{"formula": "ML SnSe2/RuO2(110)", "xc": "ML-r2SCAN+rVV10", "unrelaxed work of separation [J/m²]": 0.38}
{"formula": "ML MoTe2/IrTe2", "xc": "ML-r2SCAN+rVV10", "unrelaxed work of separation [J/m²]": 0.35}
{"formula": "ML PtS2/VSe2", "xc": "ML-r2SCAN+rVV10", "unrelaxed work of separation [J/m²]": 0.30}
{"formula": "monolayer PtSe2 on V(110)", "xc": "ML-r2SCAN+rVV10", "unrelaxed work of separation [J/m²]": 3.60}
{"formula": "monolayer SnSe on HfTe2", "xc": "ML-r2SCAN+rVV10", "unrelaxed work of separation [J/m²]": 0.33}
{"formula": "ML ZrS3/TiC(100)", "xc": "ML-r2SCAN+rVV10", "unrelaxed work of separation [J/m²]": 0.43}
{"formula": "ML BiOCl/CoSi2(111)", "xc": "ML-r2SCAN+rVV10", "unrelaxed work of separation [J/m²]": 0.26}
{"formula": "ML Bi2Se3/As(01-12)", "xc": "ML-r2SCAN+rVV10", "unrelaxed work of separation [J/m²]": 0.33}